ML estimates for materials that may not exist (not first-principles results).

Calculations on tetragonal Au1 Rh5 Ti4 in P4/mmm, No. 123 with ML-r²SCAN yield a Re εr at 633 nm wavelength of 9.0.

With ML-r²SCAN+rVV10, we obtain for Ag2InSnTe4 in I-42m a magnetization M of 0.000 Bohr magnetons per atom.

With ML-r²SCAN, we obtain for tetragonal Co2 In5 Zr4 in P4/mmm, No. 123 a spontaneous magnetization of 0.008 T.

With ML-r²SCAN, we obtain for tetragonal Ac2 O4 Pt1 in P4/ncc, No. 130 a zero-point vibrational energy of 49.7 meV atom⁻¹.

Calculations on hexagonal Ge3 Na2 O9 Sn1 in P63/m, No. 176 (300 K) with ML-r²SCAN yield a percent of lattice heat conduction due to interband phonon tunneling of 33.9.

With ML-r²SCAN, we obtain for tetragonal Cs3 I7 Tl2 in I4/mmm, No. 139 a lowest-energy plasmon of 1.7 eV.

Calculations on triclinic C14H28CdN2O12S2 in P-1, No. 2 with ML-r²SCAN+rVV10 yield a cohesive energy Ec of 4.37 eV per atom.

With ML-r²SCAN, we obtain for monoclinic Au3 P7 Si1 in P21/m, No. 11 a cV(298 K) of 0.280 J/(g K).

Calculations on orthorhombic Pt1 S3 Sr1 U1 in Cmcm, No. 63 with ML-r²SCAN yield a density ρ of 7.63 g cm⁻³.

Calculations on Rh3AuSn8 in R-3 with ML-r²SCAN+rVV10 yield an interband contribution to ε2 at 0.75 eV of 43.3.

With ML-r²SCAN, we obtain for monoclinic Ba3 Cd5 Ir3 La2 Zn2 in P21/m, No. 11 a 450 nm reflectance of 48.0 %.

With ML-r²SCAN, we obtain for orthorhombic Gd1 Mg1 Ni3 Pt1 Sr2 in Pmmm, No. 47 a θ_Debye of 234 K.

With ML-r²SCAN+rVV10, we obtain for monoclinic Br1 Mn1 O2 Y1 in C2/m, No. 12 (300 K) a percent of lattice heat conduction due to interband phonon tunneling of 5.7.

With ML-r²SCAN, we obtain for LaRhPdGe in P-6m2 a ρλ product along the least favorable axis of 26.1 ×10⁻¹⁶ Ω m².

With ML-r²SCAN+U and HSE06, we obtain for NiTeO4 in Imma a position of the strongest infrared absorption band of 505 cm^-1.

Calculations on monoclinic Ge1 S2 Sc4 Te1 in P2/m, No. 10 with ML-r²SCAN yield a 633 nm reflectance of 39.2 %.

With ML-r²SCAN, we obtain for monoclinic Hf6 Ir1 Re3 Ti1 W9 in Cm, No. 8 a C66 of 99.1 GPa.

With ML-r²SCAN, we obtain for SrIr3Ga2 in P6/mmm a θ_Debye of 327 K.

With ML-r²SCAN, we obtain for Co2NiGaSn2 in Cmmm an estimated band gap including spin-orbit coupling of 0.00 eV.

Calculations on Ca6GeH9I2Cl3 in P-3m1 with ML-r²SCAN yield a vib. free energy (50 K) of 93.4 meV atom⁻¹.

Calculations on Mg2GeSiN4 in Pmn21 (at 300 K) with ML-r²SCAN yield a κ_lat (grain size 100 nm) of 22.5 W m⁻¹ K⁻¹.

With ML-r²SCAN, we obtain for LaMg2Ga6 in Pbam an interband contribution to ε2 at 1.25 eV of 44.1.

Calculations on orthorhombic Al1 Rb1 Te2 in Fddd, No. 70 (300 K) with ML-r²SCAN+rVV10 yield a κ_lat (grain size 100 nm) of 0.62 W m⁻¹ K⁻¹.

With ML-r²SCAN, we obtain for tetragonal Mg1 Ni2 Y2 in P4/mbm, No. 127 an average interband ε₂ between 800 and 2500 nm of 42.6.